Compound & Symmetry & Theory & Remark & Lower limit of lattice thermal conductivity [W/m-K] \\
\hline
monoclinic TmLu2Al8Cu3 & P21/c & ML-r²SCAN & probably metallic, and in good metals electrons carry most of the heat & 0.99 \\
orthorhombic Bi2MnScTe8 & Cmmm & ML-r²SCAN & probably metallic, and in good metals electrons carry most of the heat & 0.323 \\
hexagonal palladium silicide & - & ML-r²SCAN & probably metallic, and in good metals electrons carry most of the heat & 0.94 \\
Ca3Al6Zn4FeRh3 & P4mm & ML-r²SCAN & probably metallic, and in good metals electrons carry most of the heat & 0.86 \\
CrAs2 & C2/m & ML-r²SCAN & probably metallic, and in good metals electrons carry most of the heat & 0.96 \\
triclinic Se12H16Br4N2O6Pd & P-1 & ML-r2SCAN+rVV10 & - & 0.494 \\
CuRhMn4Se8 & Pm & ML-r²SCAN & probably metallic, and in good metals electrons carry most of the heat & 0.601 \\
Ag2ZrTe3 & C2/m & ML-r²SCAN & - & 0.368 \\